Machine-learning estimates for possibly hypothetical materials (not first-principles results)

compound; theory; remark; VBM of GaSb relative to GaAs [eV]
interface of GaSb with GaAs, coherently strained to (001)-oriented GaAs; ML-HSE06+SOC; this method failed a lab check; 1.15